Estimates for ideal, clean interfaces

At the ML-predicted r²SCAN+rVV10 level, Im-3m Nb(110) on I4/mmm Bi2O2Te(103) (remark: this method failed a lab check: work of separation) shows an interfacial work of separation of 3.15 J/m².